1. Ga8O5(LaO4)(LaO3)3 (No. 8): ML-r2SCAN mean lattice thermal conductivity with one isotope of each element at 300 K by the Boltzmann equation in r2SCAN 1.92 W/(m K)
2. Sr2CaMoO6 (P21/c), Ag on Ca's site: ML-r2SCAN with HSE06 band edges (remark: further charges may be stable) transition level above valence band (0/-1) 2.08 eV
3. BaSrZnMoO6 (No. 216): ML-r2SCAN electron effective mass 1.87 m_e
4. V2W2O11(001) surface (No. 63): ML-r2SCAN+U ionization potential 8.45 eV
5. amorphous SiO2/HfO2 with an oxide layer of 50% Mo and 50% La: ML-r2SCAN (remark: a learned potential made the glass; this method failed a lab check; the HfO2 is largely crystalline) threshold shift -0.439 V
6. MgIn2Cl6 (No. 146): ML-r2SCAN+rVV10 electron effective mass 1.00 m_e
7. yttrium orthoborate(20-1) surface (No. 4), from the bulk band edges: ML-r2SCAN ionization potential 6.81 eV
8. Si5H10Zn2N4O2 (P2/c): ML-HSE06 predicted band gap 5.37 eV
9. ZnPtO2 (C2): ML-r2SCAN+U shear modulus 39.6 GPa
10. a-Hf-Ga-O (cation ratio Hf:Ga = 67:33): ML-r2SCAN with HSE06's shift (remark: a learned potential made the glass; this method failed a lab check) predicted Tauc gap 5.19 eV
11. RuAuBi (No. 63): ML-r2SCAN plasma frequency 3.46 eV
12. BaTiO3/BiSc0.25Lu0.75O3 heterojunction on a (001) CaHfO3 substrate: an ML model of a dielectric-dependent hybrid with spin–orbit coupling (remark: this method failed a lab check) hole barrier from the first layer into the second -0.84 eV